# Values estimated by a neural network (not simulated directly)

## Ca₂MgNiGa₆ [No. 164]
ML-r2SCAN meta-GGA results
vibrational free energy at 50 K: 27.8 meV/atom

## Y₄SbTe₇ [No. 115]
ML-r2SCAN+rVV10 results
N(EF): 0.125 per eV per atom

## Cs₂IrO₂Cl₄ [No. 12]
ML-r2SCAN+rVV10 results
incompressibility K: 17 GPa

## Cs₂Na [No. 136]
ML-r2SCAN meta-GGA results
plasmonic figure of merit −ε′/ε″ at 633 nm: 2.09